formula, space group, theory, electron density-of-states effective mass [m_0]
BaC₄O₄, I4/mcm, ML-r²SCAN, 6.0
Rb2Sc2TiSe6, P-1, ML-r²SCAN+rVV10, 3.8
C₂₂H₂₄N₄NiO₈, P1̄, ML-r²SCAN+rVV10, 6.3
Li3BiP2, P1, ML-r²SCAN+rVV10, 0.72